All results below come from a machine-learned surrogate that estimates what the named method would give; none is a calculation or measurement. Some random noise has been added.

Based on surrogate r2SCAN, the separation energy per unit area (after relaxation, impurity kept on the side that minimizes the energy) for fluorite-type BaF2(111) coated with In(101), with an amount of C equivalent to 0.57 ML at the boundary (remark: not checked against measurements) is estimated at about 0.6 J/m².
As for the Tl(0001)-on-W2C(101) (ζ-Fe2N structure) interface carrying 12.5 atoms of B per square nanometre (remark: this method has passed no lab check, and failed one on pairs that react), the work of separation (relaxed, with the impurity staying on whichever surface gives the lower energy) with surrogate r2SCAN+rVV10 comes out at 1.0 J/m2.
The surrogate r2SCAN+rVV10 impurity-modified work of separation for the Pd(001)/bixbyite-type In2O3(110) interface with 1.2e15 F atoms per square centimetre (remark: this method failed a lab check: a work of adhesion's change between two substrates) is 1.0 J/m².
The predicted total vacancy-dopant binding energy for a complex of one vacancy and one N and three Se on adjoining lattice sites in Si (remark: all defects neutral), using surrogate HSE06, is about 10.59 eV.
Checked the surrogate HSE06 pair stabilization energy (energy saved by combining two neutral defects into a neutral complex) for interstitial S and the Cr_Ge substitutional defect on neighbouring sites in Ge and got 1.3 eV.
In surrogate HSE06, the pairwise binding energy associated with Br on the F sublattice immediately neighbouring substitutional B on the Ca site in fluorite CaF2 (remark: all defects neutral) is 0.9 eV.
[surrogate HSE06] The binding energy (separated minus paired, all defects neutral) for a complex of the Si monovacancy and one Bi atom in place of a host Si atom at nearest-neighbour separation in orthorhombic Si2N2O is 7.0 eV.
The surrogate r2SCAN number for the segregation energy (final minus initial energy as the dopant leaves the semiconductor interior for the best interface site) of the amorphous Ta0.8B0.2O2.3/Si3Ge(001) heterointerface hosting one Sb atom in place of a host Si atom (remark: an idealized interface; a learned potential made the glass) is -0.27 eV.
Based on surrogate HSE06, the overall binding energy for a vacancy decorated with two Sb and two In on adjacent substitutional sites in germanium (remark: all defects neutral) is estimated at about 4.9 eV.
With exchange and correlation described by surrogate r2SCAN, the interface segregation energy for Ru at an interstitial site where Ta5Si3 meets Si(111) (remark: an idealized interface) is -1.7 eV.
For the incremental interstitial binding energy of the vacancy-centred CV cluster in silicon with a single Pd interstitial attached (remark: all defects neutral), surrogate HSE06 yields 4.7 eV.
Surrogate HSE06 predicts the pair dissociation energy (energy needed to split the neutral pair into isolated neutral defects) for In0.5Ga0.5As, with In and Ga in alternate (001) planes (the real alloy is mostly random) containing substitutional Se on the As site and substitutional Be on the Ga site as nearest neighbours to be 1.3 eV.
